These calculated values have been blurred a little, so none is exact.

We report the approximate PBE0 pair binding energy ((Y<sub>Hf</sub>-V<sub>O</sub>)<sup>-3</sup> formed from Y<sub>Hf</sub><sup>-1</sup> + V<sub>O</sub><sup>-2</sup>, isolated defects minus complex) for a complex of an oxygen vacancy and an yttrium substitutional on hafnium (V<sub>O</sub>–Y<sub>Hf</sub>) in HfZrO<sub>4</sub> (Pc, no. 7, ordered arrangement of the alloy atoms) as -0.12 eV.
The approximate DFT-HSE06 result for the pair binding energy ((Ca<sub>Hf</sub>-Si<sub>Hf</sub>)<sup>0</sup> formed from Ca<sub>Hf</sub><sup>0</sup> + Si<sub>Hf</sub><sup>0</sup>, isolated defects minus complex) of a complex of a silicon substitutional on hafnium and a calcium substitutional on hafnium (Si<sub>Hf</sub>–Ca<sub>Hf</sub>) in monoclinic HfO<sub>2</sub> (P2<sub>1</sub>/c, no. 14) (remark: the host may rearrange around Ca_Hf–Si_Hf(0); the host may rearrange around Ca_Hf(0)) is 1.35 eV.
The short answer is that the approximate PBE0 pair binding energy ((Al<sub>Si</sub>-Al<sub>Si</sub>)<sup>-2</sup> formed from Al<sub>Si</sub><sup>-1</sup> + Al<sub>Si</sub><sup>-1</sup>, isolated defects minus complex) for Al on Si's site next to Al on Si's site in Si2N2O (Cmc21) is about -1.0 eV.
Density functional theory with approximate DFT-HSE06 puts the pair binding energy (E<sub>F</sub> at the CBM, isolated defects minus complex) for a complex of a lithium interstitial and a manganese substitutional on gallium (Li<sub>i</sub>–Mn<sub>Ga</sub>) in wurtzite GaN at 0.27 eV.
Method: approximate DFT-HSE06; property: pair binding energy ((Mg<sub>Cu</sub>-Na<sub>Cu</sub>)<sup>-1</sup> formed from Mg<sub>Cu</sub><sup>-1</sup> + Na<sub>Cu</sub><sup>0</sup>, isolated defects minus complex); structure: a complex of a sodium substitutional on copper and a magnesium substitutional on copper (Na<sub>Cu</sub>–Mg<sub>Cu</sub>) in cuprite (Cu<sub>2</sub>O) (remark: the host may rearrange around Mg_Cu–Na_Cu(-1); the host may rearrange around Mg_Cu(-1)); value: about 0.62 eV.
Modelling a complex of a hafnium vacancy and a zirconium substitutional on hafnium (V<sub>Hf</sub>–Zr<sub>Hf</sub>) in ferroelectric orthorhombic HfO<sub>2</sub> (remark: the host may rearrange around Zr_Hf–v_Hf(-1); Zr_Hf–v_Hf can rearrange into a lower defect; the host may rearrange around v_Hf(-1); v_Hf can rearrange into a lower defect) with approximate DFT-HSE06, one finds that the pair binding energy ((Zr<sub>Hf</sub>-V<sub>Hf</sub>)<sup>-1</sup> formed from Zr<sub>Hf</sub><sup>0</sup> + V<sub>Hf</sub><sup>-1</sup>, isolated defects minus complex) is about -0.23 eV.
